{"formula": "non-crystalline La0.39Zr0.31Nb0.3O1.955", "xc": "ML-r²SCAN+rVV10", "remark": "a learned potential made the glass", "formation energy [eV/atom]": -3.49}
{"formula": "non-crystalline Hf0.96Si0.04O2", "xc": "ML-r²SCAN+rVV10", "remark": "a learned potential made the glass", "formation energy [eV/atom]": -3.70}
{"formula": "non-crystalline Ti0.57La0.43O1.785", "xc": "ML-r²SCAN+rVV10", "remark": "a learned potential made the glass", "formation energy [eV/atom]": -3.58}
{"formula": "amorphous As39Ge9Te28Se24", "xc": "ML-r²SCAN+rVV10", "remark": "a learned potential made the glass", "formation energy [eV/atom]": 0.03}
{"formula": "non-crystalline SiScOxNy (Si:Sc = 74:26, O:N = 50:50)", "xc": "ML-r²SCAN+rVV10", "remark": "a learned potential made the glass", "formation energy [eV/atom]": -2.16}
{"formula": "non-crystalline Ta0.51Si0.26Hf0.23O2.255", "xc": "ML-r²SCAN+rVV10", "remark": "a learned potential made the glass", "formation energy [eV/atom]": -3.14}
{"formula": "non-crystalline Ge24S16Te60", "xc": "ML-r²SCAN+rVV10", "remark": "a learned potential made the glass", "formation energy [eV/atom]": -0.01}
{"formula": "non-crystalline Fe31Ge39Si30", "xc": "ML-r²SCAN+rVV10", "remark": "a learned potential made the glass", "formation energy [eV/atom]": 0.16}
{"formula": "amorphous Al43Ba36Hf21 oxide", "xc": "ML-r²SCAN+rVV10", "remark": "a learned potential made the glass", "formation energy [eV/atom]": -3.36}
{"formula": "a-Ca13Si5Ti76Zn6", "xc": "ML-r2SCAN", "remark": "a learned potential made the glass", "formation energy [eV/atom]": 0.07}
{"formula": "amorphous S40Ga11Ge9Ag40", "xc": "ML-r²SCAN+rVV10", "remark": "a learned potential made the glass", "formation energy [eV/atom]": -0.23}
{"formula": "amorphous In54Al46 oxide", "xc": "ML-r²SCAN+rVV10", "remark": "a learned potential made the glass", "formation energy [eV/atom]": -2.43}
{"formula": "amorphous Y82Hf18 oxynitride with 11% N", "xc": "ML-r²SCAN+rVV10", "remark": "a learned potential made the glass", "formation energy [eV/atom]": -3.55}
{"formula": "non-crystalline Sb10Se40Si13Te37", "xc": "ML-r²SCAN+rVV10", "remark": "a learned potential made the glass", "formation energy [eV/atom]": -0.13}
{"formula": "amorphous Si87Ca13 oxynitride with 50% N", "xc": "ML-r²SCAN+rVV10", "remark": "a learned potential made the glass", "formation energy [eV/atom]": -2.00}
{"formula": "non-crystalline SiBOxNy (Si:B = 95:5, O:N = 67:33)", "xc": "ML-r²SCAN+rVV10", "remark": "a learned potential made the glass", "formation energy [eV/atom]": -2.21}